| Formula | Symmetry | Theory | Lowest plasmon excitation energy [eV] |
|---|---|---|---|
| Ta7NbInSiB4 | P-4m2 | ML-r²SCAN | 21.4 |
| Sc2Rh5Si | Pbam | ML-r²SCAN | 13.7 |